Output of a DFT surrogate for real and hypothetical materials (not simulated directly)

crystal; space group; case; theory; lattice thermal conductivity along the c axis [W/m-K]
BaMn(PO₄)₂; No. 12; 300 K; ML-r²SCAN+U; 2.2
Zn₂AlO₂N; No. 9; 300 K; ML-r2SCAN meta-GGA; 27
BaAgNaGeS₄; No. 5; 300 K; ML-r²SCAN+rVV10; 0.8
Y₆SeS₂N₃F₃; No. 12; 300 K; ML-r2SCAN meta-GGA; 3.2
K₂SnO₃; No. 15; 300 K; ML-r2SCAN meta-GGA; 2.4
La2VFePdO9; P-1; at 300 K; ML-r²SCAN+U; 2.9
GeTeS; No. 14; 300 K; ML-r²SCAN+rVV10; 1.7
Ba₃W₂O₉; No. 167; 300 K; ML-r2SCAN meta-GGA; 1.3
Zn2CdBi2S6; P3; at 300 K; ML-r2SCAN meta-GGA; 0.9
RbAs₄O₆H; No. 191; 300 K; ML-r²SCAN+rVV10; 0.8
Ag4GeS4; P-421c; at 300 K; ML-r2SCAN meta-GGA; 0.4
NaZrNbBr₄O₃; No. 7; 300 K; ML-r²SCAN+rVV10; 1.1